Output of a DFT surrogate for known or invented materials:

At the ML-r2SCAN+rVV10 with HSE06 band edges level, Nb on W's site in WSe2 in P63/mmc (remark: further charges may be stable) shows a transition level above valence band (+1/0) of 0.01 eV.